Surrogate-model predictions

Formula	Method	Remark	Work of separation [J m-2]
P63/mmc AuSn(10-11) on R-3m BaTiF6(11-20)	ML-r2SCAN+rVV10	this method failed a lab check: work of separation	0.32
hexagonal NdGa₂ (0001)/wurtzite-derived Zn₂PN₃ (100) stack	ML-r2SCAN+rVV10	this method failed a lab check: work of separation	2.18
Pmmn Cu3Ge(001) on P63/mmc Co(0001)	ML-r2SCAN+rVV10	-	3.11
trigonal SrMg₂Sb₂ (0001)/cubic InP (110) stack	ML-r2SCAN+rVV10	-	0.81
Mg(0001) on InTaO4(010) (wolframite structure)	ML-r2SCAN+rVV10	this method failed a lab check: a work of adhesion's change between two substrates	1.83
rhombohedral KErTe₂ (0001)/cubic GaP (111)B stack	ML-r2SCAN+rVV10	-	0.58
hexagonal K₃P (101̄0)/monoclinic ScAl₃N₄ (010) [wurtzite (11-20)] stack	ML-r2SCAN+rVV10	-	0.76
fcc Co (111)/tetragonal AlInAs₂ (100) [zincblende (110)] stack	ML-r2SCAN+rVV10	this method failed a lab check: work of separation	2.08
hexagonal NbAu₂ (112̄0)/cubic Yb (100) stack	ML-r2SCAN+rVV10	-	2.94
Pm-3m TmTl(110) on P-3m1 SrZn2As2(0001)	ML-r2SCAN+rVV10	this method failed a lab check: work of separation	1.55
P6/mmm AlB2(0001) on P4/mbm KAlF4(102)	ML-r2SCAN+rVV10	this method failed a lab check: work of separation	0.29
orthorhombic YF₃ (101)/scheelite-type SrZnF₄ (112) stack	ML-r2SCAN+rVV10	-	0.95
bcc Ra (110)/orthorhombic Ni₃B (010) stack	ML-r2SCAN+rVV10	-	2.36
P63/mmc InGaO3(0001) on Pnma GeS(100)	ML-r2SCAN+rVV10	-	0.29
hexagonal Cd (101̄0)/orthorhombic PdSi (011) stack	ML-r2SCAN+rVV10	-	1.81
orthorhombic CaAg (010)/L21 Co₂FeAl (110) stack	ML-r2SCAN+rVV10	-	2.23
cubic YB₆ (110)/perovskite GdScO₃ (001) stack	ML-r2SCAN+rVV10	this method failed a lab check: work of separation	2.46
cubic CoAl (110)/cubic FeNi₃ (100) stack	ML-r2SCAN+rVV10	-	4.51
cubic AlP (100)/antiperovskite K₃OI (100) stack	ML-r2SCAN+rVV10	-	2.44
Pm-3m TiTc(100) on P-3m1 CaCd2As2(0001)	ML-r2SCAN+rVV10	this method failed a lab check: work of separation	2.28
tetragonal KN₃ (001)/tetragonal CdZnTe₂ (100) [zincblende (110)] stack	ML-r2SCAN+rVV10	-	0.29
cubic HfC (100)/rhombohedral Ni₃Se₂ (101̄1) stack	ML-r2SCAN+rVV10	-	1.54
rhombohedral RbHoS₂ (112̄0)/cubic Si (100) stack	ML-r2SCAN+rVV10	-	1.1
tetragonal InBi (102)/tetragonal Pt₃Ge (101) stack	ML-r2SCAN+rVV10	-	1.73